ML estimates for materials that may not exist (not first-principles results).

At the ML-r2SCAN meta-GGA level, Li₂Ge₃Mo₂O₁₂ (space group #12) shows a compression modulus of 117 GPa. At the ML-HSE06 hybrid DFT level, K₃Na₃Sb₂S₆ (space group #198) shows an estimated bandgap of 3.4 eV. According to ML-HSE06 + spin-orbit coupling, the junction between Cd₀.₁₈₇₅Mg₀.₈₁₂₅S₀.₆₈₇₅Se₀.₃₁₂₅ and GaAs₁₋ₓPₓ (x = 0.5), pseudomorphic on GaP(001) (remark: this method failed a lab check) has a conduction band offset ΔEc (positive if lower in the first layer) of 0.3 eV. According to ML-r²SCAN+rVV10, AgTlTe₂ (space group #160) has a G-modulus of 7 GPa. At the ML-r2SCAN meta-GGA level, a Pd₃Mg gate on a-Al₂O₃ (remark: a learned potential made the glass) shows a work of separation with slabs frozen at the interface geometry of 1.6 J m⁻². According to ML-HSE06 hybrid DFT, a substitutional Au impurity at the Si site in TlGaSi₂O₆ (space group #88) (remark: further charges may be stable) has a trap level Et − Ev (-/0) of 1.8 eV. At the ML-r²SCAN+rVV10 level, C₁₇H₁₅NS (space group #4) shows a heat of formation of 0.0 eV per atom. According to ML-DD-RSH-CAM, a substitutional Al impurity at the Ge site in Fe₂GeS₄ (space group #121) (remark: further charges may be stable) has a trap level Et − Ev (-/0) of 1.2 eV. According to ML-r²SCAN with HSE06 band edges, a vacancy on the Sn sublattice in Si₁₆Sn₈S₅O₃₅ (space group #1) (remark: further charges may be stable) has a trap level Et − Ev (-/0) of 1.0 eV. According to ML-r²SCAN with HSE06 band edges, Y on Ag's site in AgCu2AsS4 (space group I-42m) (in the growth that favours it most) (remark: further charges may be stable) has a formation energy with the Fermi level at midgap of 2.3 eV. According to ML-RPBE, HgCd₂S₃(101) surface (space group #43) has a RPBE adsorption energy of CO of -0.1 eV. At the ML-r²SCANh level, Sc₂SeO₆ (space group #150) shows a static k value of 15.